Estimated by a model fitted to DFT

trigonal SiTe2(0001)/cubic MgAu(100) by surrogate r2SCAN+rVV10 → work of separation 1.6 J/m²
cubic TiTc(100)/tetragonal CaCrO4(110) by surrogate r2SCAN+rVV10 (remark: this method failed a lab check: work of separation) → work of separation 2.31 J/m²
cubic LaMg2(111)/cubic LaPd3(110) by surrogate r2SCAN+rVV10 → work of separation 3.04 J/m²
cubic LaCd(111)/cubic SrCl2(111) by surrogate r2SCAN+rVV10 (remark: this method failed a lab check: work of separation) → work of separation 0.38 J/m²